Surrogate-model predictions

{"formula": "wurtzite GaN", "sg": "P63mc", "case": "F on the N sublattice in the first coordination shell of the N interstitial", "xc": "ML-predicted HSE06", "pair binding energy (F_N(+2) + N_i(0) → F_N–N_i(+2)) [eV]": 0.75}